Eu4Ga4S9O3 (space group Pnnm) by ML-r²SCAN → K$_0$ 62 GPa
triclinic Zn$_8$Si$_{18}$O$_{41}$(LaO$_3$)$_2$ (space group P1) by ML-r²SCAN → K$_0$ 49.6 GPa
PtSi5 (space group P2/m) by ML-r²SCAN → K$_0$ 119 GPa
orthorhombic KSn$_2$I$_4$Cl (space group Cmcm) by ML-r²SCAN → K$_0$ 11.7 GPa